Machine-learning estimates for known or invented materials

When Na2Ca3Si3O10 (C2/c) is calculated with ML-r2SCAN meta-GGA, the electron Fröhlich parameter α_e is 2.61.

We ran ML-r²SCAN + SOC on AgAuCl4 (C2/c) and found that its linear-in-k valence-band spin-splitting parameter is 0.0000 eV Å.

When MoCo2Cu (P4/mmm) is calculated with ML-r2SCAN meta-GGA, the resistivity–mean free path product along the worst axis is 17.3 ×10⁻¹⁶ Ω m².

We ran ML-r2SCAN meta-GGA on La2PdRh3B4 (P-4m2) and found that its lowest bare plasma energy over all polarisations is 2.76 eV.

When Cu3Al4W6O24 (P-1) is calculated with ML-r²SCAN+U, the gap to the next-higher conduction band in the same spin channel is 0.04 eV.

We ran ML-r²SCAN+rVV10 on Ga2Te (Immm) and found that its reflectivity at the bottom of the spectral dip is 58.6 %.

When Pb2Cu(SeH)4Cl2 (P4mm) is calculated with ML-r²SCAN+rVV10, the ΔE to next VB (same spin) is 0.137 eV.

When La3Sc2Se7 (C2/m) is calculated with ML-r²SCAN+rVV10, the transverse wave speed c_T is 2.39 km s⁻¹.

We ran ML-r2SCAN meta-GGA on La2AsZn (Amm2) and found that its crystal density is 6.34 g/cm³.

When La2TaAl (P6_3/mmc) is calculated with ML-r2SCAN meta-GGA, the N(E_F) including spin-orbit coupling is 0.92 per eV per atom.

We ran ML-r2SCAN meta-GGA on Be3Bi4Sb2O14 (Pbam) and found that its average phonon wavenumber is 390 cm^-1.

We ran ML-r²SCAN + SOC on Rh3S2Cl3O (C2/m) and found that its CB spin splitting is 0.0 meV.

We ran ML-r2SCAN meta-GGA on SrLa2Si2 (P4/mbm) and found that its mean ε2 over 800–2500 nm (interband only, no Drude term) is 19.3.

When Cu3AlSe (Cmcm) is calculated with ML-r2SCAN meta-GGA, the DOS at the Fermi level is 0.255 per eV per atom.

When Sn2ClF3 (P213) is calculated with ML-r²SCAN + SOC, the conduction-band spin-splitting coefficient α is 0.2191 eV Å.

We ran ML-r2SCAN meta-GGA on Mn4Pd3Zn (Pmmm) and found that its absolute spin polarisation at the Fermi level is 0.1 %.